Neural-network predictions (not calculations):

When LiNi2P3O10 (P21/m) (at 300 K) is calculated with ML-r²SCAN+U, the κ_lat (grain size 100 nm) is 3.50 W/mK.
We ran ML-DFT-HSE06 on the (1 0 0) surface plane of Mn3Pb2O8 (C2/m, monoclinic) (from the bulk band edges) and found that its EA is 2.69 eV.
We ran ML-DFT-r2SCAN on Ca2Al5 (C2/m) and found that its reflectivity for light of wavelength 550 nm is 64.3 %.
We ran ML-DFT-r2SCAN on GaRu2IrY4 (R-3m, rhombohedral) and found that its reflectivity for light of wavelength 450 nm is 39.7 %.
When ZrIrSi2O8 (I-4m2, tetragonal) is calculated with ML-DFT-r2SCAN, the interband ε_2 at 1.5 eV is 0.68.
We ran ML-r²SCAN+U on WNiBeSr3O9 (P1, triclinic) and found that its magnetic energy difference ΔE = E_other − E_FM (lowest-energy other order) is -2 meV per magnetic atom.
We ran ML-r²SCAN+rVV10 on Cu(001) on a TeO2(100) (paratellurite structure) substrate and found that its interfacial distance is 1.86 Å.
When Ag4Ca4Sr3 (Immm, orthorhombic) is calculated with ML-DFT-r2SCAN, the highest plasma frequency ω_p in any direction is 3.41 eV.
When In2Ta2N3 (C2/m) is calculated with ML-DFT-r2SCAN, the predicted energy gap including spin-orbit interaction is 0.00 eV.
When Ga6CeK2Cs3F25 (P1, triclinic) is calculated with ML-r²SCAN+SOC, the VB spin-splitting coefficient α is 0.0765 eV Å.
We ran ML-r²SCAN+SOC on trisodium antimonide (P63/mmc, hexagonal) and found that its bandgap (r2SCAN, SOC included) is 0.83 eV.
We ran ML-r²SCAN+rVV10 on C4H10CuIBi2 (C2/m, monoclinic) and found that its DFT+SOC formation energy is -0.05 eV atom⁻¹.
When Rh8RuIn30Yb7 (Pmma, orthorhombic) is calculated with ML-DFT-r2SCAN, the interband ε_2 at 5 eV is 6.66.
When RhAg2NaF6 (R-3, rhombohedral) is calculated with ML-r²SCAN shifted to the HSE06 gap, the n_⊥c (λ = 589 nm) is 1.71.
When Cd3Na14Sb4O20 (P1, triclinic) is calculated with ML-DFT-r2SCAN, the density ρ is 4.66 g cm⁻³.
We ran ML-DFT-r2SCAN on Mn6Ge2B (P-62m, hexagonal) and found that its min. plasma freq. is 2.97 eV.